Machine-learning estimates, not calculations

Crystal & Space group & System & Method & Remark & Result \\
\hline
α-Al2O3 & - & Be on the Al site paired with a Zn atom occupying an Al site & estimated HSE06 & - & binding energy (positive if they attract) (Be_Al(-1) + Zn_Al(-1) → Be_Al–Zn_Al(-2)) -0.41 eV \\
HfO2 & Pca21 & Be on Hf's site next to interstitial H & ML-HSE06 & shallow levels aren't counted & ε(+1/-1) referenced to the valence band edge 1.19 eV \\
3C-SiC & - & Fe(i) with charge +1 & ML-predicted HSE06 & - & rate-limiting migration barrier 2.54 eV \\
SiO2 & P3221 & Lu migration by the interstitial mechanism, α-quartz, charge +3 & estimated HSE06 & - & migration energy 0.53 eV \\